Ir (001)/rock salt-structured TiC (001) stack by ML-r2SCAN+rVV10 (remark: this method failed a lab check) => separation work 4.06 J m⁻²
Tl(0001) on Ta2O5(110) (B-type pentoxide structure) by ML-r2SCAN+rVV10 (remark: this method failed a lab check) => separation work 0.62 J m⁻²
Ag (111)/BN (0001) (layered boron nitride type) stack by ML-r2SCAN+rVV10 (remark: this method failed a lab check) => separation work 0.44 J m⁻²
Os (0001)/rock salt-structured CaO (001) stack by ML-r2SCAN+rVV10 (remark: this method failed a lab check) => separation work 0.97 J m⁻²
In (101)/Ti-ended tetragonal perovskite-structured PbTiO3 (100) stack by ML-r2SCAN+rVV10 (remark: this method failed a lab check) => separation work 0.69 J m⁻²
Ir (111)/Ca-ended orthorhombic perovskite-structured CaSnO3 (010) stack by ML-r2SCAN+rVV10 (remark: this method failed a lab check) => separation work 1.13 J m⁻²
Mo (110)/Mg-ended aluminium diboride-structured MgB2 (0001) stack by ML-r2SCAN+rVV10 (remark: this method failed a lab check) => separation work 3.31 J m⁻²
Re(0001) on Sn-ended Zr2SnC(0001) (211 MAX structure) by ML-r2SCAN+rVV10 (remark: this method failed a lab check) => separation work 3.37 J m⁻²
Ca(001) on VB(101) (CrB structure) by ML-r2SCAN+rVV10 (remark: this method failed a lab check) => separation work 2.07 J m⁻²
Na(110) on YF3(111) (β-YF3 structure) by ML-r2SCAN+rVV10 (remark: this method failed a lab check) => separation work 0.47 J m⁻²
Pb(111) on NaTaO3(120) (orthorhombic perovskite structure) by ML-r2SCAN+rVV10 (remark: this method failed a lab check) => separation work 0.28 J m⁻²
Sb (0001)/rock salt-structured KCl (110) stack by ML-r2SCAN+rVV10 (remark: this method failed a lab check) => separation work 0.19 J m⁻²
Cu(001) on Ta-ended Ta2AlC(0001) (211 MAX structure) by ML-r2SCAN+rVV10 (remark: this method failed a lab check) => separation work 4.46 J m⁻²
Rh (111)/molybdenum disilicide-structured WSi2 (001) stack by ML-r2SCAN+rVV10 (remark: this method failed a lab check) => separation work 5.10 J m⁻²
Pd(111) on Sr-ended SrHfO3(010) (orthorhombic perovskite structure) by ML-r2SCAN+rVV10 (remark: this method failed a lab check) => separation work 1.15 J m⁻²
W(110) on O-ended PtCoO2(0001) (delafossite structure) by ML-r2SCAN+rVV10 (remark: this method failed a lab check) => separation work 4.54 J m⁻²
Ag (001)/TiSi-ended Mn5Si3-structured Ti5Si3 (0001) stack by ML-r2SCAN+rVV10 (remark: this method failed a lab check) => separation work 2.26 J m⁻²
Pt (111)/α-MoB-structured MoB (112) stack by ML-r2SCAN+rVV10 (remark: this method failed a lab check) => separation work 4.41 J m⁻²
Pb (001)/scheelite-structured PbWO4 (101) stack by ML-r2SCAN+rVV10 (remark: this method failed a lab check) => separation work 0.32 J m⁻²
Co(0001) on CaSnO3(001) (orthorhombic perovskite structure) by ML-r2SCAN+rVV10 (remark: this method failed a lab check) => separation work 2.00 J m⁻²
Sb (0001)/Sr-ended orthorhombic perovskite-structured SrZrO3 (010) stack by ML-r2SCAN+rVV10 (remark: this method failed a lab check) => separation work 0.35 J m⁻²
Li (110)/spinel-structured MgAl2O4 (001) stack by ML-r2SCAN+rVV10 (remark: this method failed a lab check) => separation work 0.74 J m⁻²
Pb (111)/C-ended antiperovskite-structured Ti3AlC (111) stack by ML-r2SCAN+rVV10 (remark: this method failed a lab check) => separation work 1.73 J m⁻²
Sb (0001)/cubic perovskite-structured SrMoO3 (110) stack by ML-r2SCAN+rVV10 (remark: this method failed a lab check) => separation work 0.65 J m⁻²
Ir (111)/rutile-structured OsO2 (110) stack by ML-r2SCAN+rVV10 (remark: this method failed a lab check) => separation work 2.18 J m⁻²
Y (0001)/TiO2 (101) (anatase type) stack by ML-r2SCAN+rVV10 (remark: this method failed a lab check) => separation work 2.71 J m⁻²
Ni (111)/anti-rutile-structured Ti2N (101) stack by ML-r2SCAN+rVV10 (remark: this method failed a lab check) => separation work 3.63 J m⁻²
CuAu (101)/Al-ended 211 MAX-structured Ti2AlN (0001) stack by ML-r2SCAN+rVV10 (remark: this method failed a lab check) => separation work 3.07 J m⁻²
NiAl (110)/orthorhombic perovskite-structured NaTaO3 (120) stack by ML-r2SCAN+rVV10 (remark: this method failed a lab check) => separation work 0.80 J m⁻²
Cr (110)/bixbyite-structured Y2O3 (110) stack by ML-r2SCAN+rVV10 (remark: this method failed a lab check) => separation work 1.62 J m⁻²
TiAl (101)/FeB-structured HfSi (111) stack by ML-r2SCAN+rVV10 (remark: this method failed a lab check) => separation work 3.20 J m⁻²
Cu (111)/rock salt-structured LiF (001) stack by ML-r2SCAN+rVV10 (remark: this method failed a lab check) => separation work 0.37 J m⁻²